Surrogate-model predictions

* CaAg(111)/SnSe(111) (Cmcm): surrogate r2SCAN+rVV10 (remark: this method failed a lab check: work of separation) work of separation 1.39 J/m²
* Al$_{3}$Sc(111) in contact with Nb-ended Nb$_{2}$AlC(0001) (211 MAX structure): surrogate r2SCAN+rVV10 (remark: this method has passed no lab check, and failed one on pairs that react) work of separation 3.93 J/m²